A fitted model's guesses (not calculations).

* AcSbO2Se (Cmcm): ML-hybrid DFT (HSE06) predicted bandgap energy 2.87 eV
* CuCoCr4S8 (F-43m): ML-DFT (r2SCAN) heat of formation -0.90 eV per atom
* KFeHBP2O9 (P-1), (102) face, from the bulk band edges: ML-DFT (r2SCAN) valence band maximum below the vacuum level 7.53 eV
* CsK7Na4Sb4O16 (P2_1/m): ML-DFT (r2SCAN) average electron effective mass 0.49 m_e
* Na3Ga2AlSe6 (P-1): ML-DFT (r2SCAN) static dielectric constant κ 10.3
* AuInGeTe4 (I-4), (111) face: ML-DFT (r2SCAN) surface energy γ 0.31 J m⁻²
* ZrW2 (100) (Fd-3m)/BaF2 (111) (Fm-3m) interface: ML-r²SCAN+rVV10 with HSE06 band edges (remark: this method failed a lab check) Schottky barrier Φn 2.02 eV
* La2Mn2O3Se2 (I4/mmm), (101) face, from the bulk band edges: ML-hybrid DFT (HSE06) valence band maximum below the vacuum level 3.79 eV
* HoAuGe (P6_3mc): ML-DFT (r2SCAN) bulk elastic modulus 102 GPa
* ScRh3/GaP (110) Schottky junction: ML-DFT (r2SCAN) interface energy E_int -0.47 J m⁻²
* melt-quenched amorphous cobalt-tantalum-boron (68 at.% Co, 5 at.% Ta and 27 at.% B): ML-DFT (r2SCAN) (remark: a learned potential made the glass; the modulus is about 15% above a fully relaxed glass's) elastic modulus 203 GPa
* CaZn2As2 (P-3m1), Zn vacancy: ML-r²SCAN with HSE06 band edges (remark: further charges may be stable) acceptor ionization energy (0/−1) 0.00 eV
* Ag2CdGeS4 (I-42m), Sb on Ge's site, in the growth that favours it most: ML-r²SCAN+rVV10 with HSE06 band edges (remark: further charges may be stable) formation energy (EF = Eg/2) 0.86 eV
* AgI (2L): ML-r²SCAN+rVV10 (remark: this method failed a lab check) W_sep 0.240 J m⁻²
* largely disordered La3Ru gate electrode on amorphous Al2O3: ML-DFT (r2SCAN) (remark: a learned potential made the glass; this method failed a lab check) eWF 3.23 eV
* BiOCl monolayer in contact with Ca2N: ML-r²SCAN+rVV10 unrelaxed work of separation W_sep 2.09 J m⁻²
* Mg7B2 (Pmmm): ML-DFT (r2SCAN) predicted bandgap energy 0.00 eV
* calcium scandium oxide (R-3), (02-21) face: ML-r²SCAN+rVV10 valence band maximum below the vacuum level 4.99 eV
* Ba2CaAl2As4 (C2/m), lanthanum substitutional on barium: ML-hybrid DFT (HSE06) (remark: further charges may be stable) (+1/0) CTL above the VBM 0.79 eV
* lithium magnesium germanate (Pmn2_1): ML-r²SCAN and HSE06 static dielectric constant κ 5.99
* YZr2Ti2Ge7Ru5 (I4mm): ML-DFT (r2SCAN) predicted bandgap energy 0.00 eV
* amorphous Ti74Te14Ta12 oxide: ML-r²SCAN with HSE06's shift (remark: a learned potential made the glass; this method failed a lab check) predicted band gap energy by the Tauc method 3.87 eV
* Li3CeFeSeSO10 (P2_12_12_1), 300 K: ML-r²SCAN+U κL (isotopically pure) 1.46 W/m·K
* ZnInHfN3 (P2_12_12_1), niobium substitutional on hafnium: ML-DD-RSH-CAM (remark: further charges may be stable) acceptor ionization energy (0/−1) 2.81 eV
* BaSrCuO3 (Imm2): ML-DFT (r2SCAN) average electron effective mass 1.70 m_e
* Zn2Sn2Sb3P (C2): ML-r²SCANh static dielectric constant κ 16.3
* BaTe (100) (Fm-3m) grown on Er (10-10) (P6_3/mmc): ML-r²SCAN+rVV10 (remark: this method failed a lab check) ideal work of separation 1.06 J m⁻²
* CeCuCdZn2 (P3m1): ML-r²SCAN+U bulk elastic modulus 73 GPa
* Ta4VGe3 (I4/mcm): ML-DFT (r2SCAN) modulus of rigidity 112 GPa
* RbAs4O6I (P6/mmm), (0001) face, from the bulk band edges: ML-DFT (r2SCAN) valence band maximum below the vacuum level 5.14 eV
* Sr2SiSe4 (P21/m), interstitial H: ML-r²SCAN+rVV10 with HSE06 band edges (remark: further charges may be stable) (+1/0) CTL above the VBM 1.47 eV
* AgNbO3/K0.5Na0.5TaO3 heterojunction on BaSn0.5Ge0.5O3(001): an ML model of a dielectric-dependent hybrid + SOC (remark: this method failed a lab check) VBO (AgNbO3 relative to K0.5Na0.5TaO3) 0.77 eV